Approximate values from a learned model (not simulated directly):

With ML-r²SCAN+rVV10, we obtain for a-As28Te28Se44 (remark: a learned potential made the glass) a formation energy per atom of 0.03 eV per atom.
With ML-hybrid DFT (HSE06), we obtain for a-Ca26Ti12S62 (remark: a learned potential made the glass) an estimated gap without tail states of 2.94 eV.
With ML-hybrid DFT (HSE06), we obtain for the point defect H_i in ordered Hg0.5Cd0.5S [No. 31] (remark: further charges may be stable) a transition level ε(+/0) measured from the VBM of 1.23 eV.
With ML-r²SCAN+rVV10 with HSE06 band edges, we obtain for Fd-3m Si(100) on Cmce Bi2TeO6(010) a VBO (film relative to the substrate) of 1.94 eV.
With ML-DFT (r2SCAN), we obtain for the (110) surface of Mg4Be3Ge3O13 [No. 218] an IP of 6.81 eV.
Calculations on Ta70W19Fe6Si5 amorphous alloy with ML-DFT (r2SCAN) (remark: a learned potential made the glass; the modulus is about 15% above a fully relaxed glass's) yield an E of 163 GPa.
Calculations on Sc2PdCu [P4/mmm] with ML-DFT (r2SCAN) yield an estimated electronic band gap of 0.00 eV.
With an ML model of the study of adsorption in HSE06 (starting from r²SCAN's structures), we obtain for the (110) surface of Ir [No. 136] a hybrid-DFT (HSE06) adsorption energy for *H of -0.70 eV.
With ML-hybrid DFT (HSE06), we obtain for the (10-1) surface of Ba2LaFe3O8 [P21] (from the bulk band edges) an IP of 5.61 eV.
With ML-DFT (r2SCAN), we obtain for Sr3SnOSe4 [No. 71] an ε_elec from r2SCAN of 5.90.
With ML-r²SCAN with HSE06 band edges, we obtain for an YCu5 contact to GaAs (001) (remark: this method failed a lab check) an n-type Schottky barrier of 0.36 eV.
With ML-r²SCAN+rVV10 with HSE06 band edges, we obtain for Al on Bi's site in SrMg2Bi2 [P-3m1] (remark: further charges may be stable) a transition level ε(0/−) measured from the VBM of 0.25 eV.